Provenance: each value below was estimated by a machine-learned model emulating the named method, and none was calculated or measured. Some random noise has been added.

In estimated r2SCAN, the best-site segregation energy (interface minus semiconductor interior) associated with interstitial Mo at an interface site in the Pb (fcc)/Si(001) stack (remark: an idealized interface) is -0.7 eV.
In the estimated r2SCAN description of the Au_i defect located at the Ge(001)/Sn boundary (remark: an idealized interface), the dopant segregation energy is about -3.1 eV.
The estimated r2SCAN number for the segregation energy (dopant energy at the best interface site minus that inside the semiconductor) of P on the Si sublattice at an interface site in the WGe2/Si(111) stack (remark: an idealized interface) is about -1.5 eV.
The interface segregation energy (referenced to the dopant inside the semiconductor, negative if the best interface site attracts it) that estimated r2SCAN assigns to the Ru interstitial where ScNiSi (relaxed from COD 1523283) meets Si(001) (remark: an idealized interface) is -1.8 eV.
Estimated r2SCAN predicts the segregation energy (negative when the best interface site is more stable than a site inside the semiconductor) for interstitial Ru where Mo3Ge meets Si(001) (remark: an idealized interface) to be -2.60 eV.
Note on an extra Ta atom between lattice sites at an interface site in the amorphous Al2Hf2O7/Si(001) stack (remark: an idealized interface; a learned potential made the glass): bulk-to-interface segregation energy with estimated r2SCAN is about -0.1 eV.
Turning to an interstitial S atom where CaGe2 (CaSi2 type) meets Si(111) (remark: an idealized interface), the estimated r2SCAN segregation energy per dopant atom amounts to -3.3 eV.
Note on a substitutional Al atom at the interface of Hf5Ge3 (Mn5Si3 type) on Si(111) (remark: an idealized interface): interface segregation energy with estimated r2SCAN is -0.9 eV.
The table lists the estimated r2SCAN segregation energy (negative when the best interface site is more stable than a site inside the semiconductor) for one Zr atom in an interstitial position in the interfacial region of Ga/SiGe(001) (remark: an idealized interface) as -2.11 eV.
